MoSn₂O₇ in #1
functional: ML-r²SCAN+rVV10
predicted band gap: 1.91 eV

lithiotantite (Ta₃LiO₈)
functional: ML-r²SCAN
hole mass: 4.4 m_e

RhV₂ in #227, (331) face
functional: ML-r²SCAN
surface energy: 2.88 J/m²

Ac₂Ca₃LiSbO₉ in #1, (1̄11) face, from the bulk band edges
functional: ML-r²SCAN
ionization energy: 5.31 eV

GaTlZnSe₃S in #1
functional: ML-r²SCAN+rVV10
formation energy: -0.61 eV per atom

LiZn2InS4 in Pmn21
functional: ML-r²SCAN
electronic permittivity by r2SCAN: 5.00

Ag host with Na solute at T = 400 K
functional: ML-r²SCAN
free energy of segregation to grain boundaries: -0.30 eV

Ag₄KSbO₄ in #4
functional: ML-r²SCAN
electron effective mass: 1.13 electron masses

PdAl₃ in #166, (101̄4) face
functional: ML-r²SCAN
surface energy: 1.08 J/m²

HfCuCsSe₃ in #62, Cs monovacancy (V_Cs)
functional: ML-HSE
remark: further charges may be stable
transition level above valence band (0/-1): 0.03 eV

Pca21 Bi2MoO6(120) on I41/a SrMoO4(101)
functional: ML-r²SCAN+rVV10 with HSE06 band edges
valence offset (film less substrate): 0.81 eV

YSrTe₂ in #166
functional: ML-r²SCAN+rVV10
predicted band gap: 0.00 eV

interface between Cu₃Au(111) and Sr-ended SrHfO₃(101)
functional: ML-r²SCAN+rVV10
remark: this method failed a lab check
work of separation: 1.02 J/m²

SrCaAu2As2 in Imm2
functional: ML-r²SCAN
bulk modulus: 64 GPa

Ti₄CuSe₈ in #216
functional: ML-r²SCAN
mean linear thermal expansion at 300 K: 12.9 ppm/K

Li₃OF in #167
functional: ML-r²SCAN
remark: without LO-TO splitting
highest zone-center phonon: 644 cm⁻¹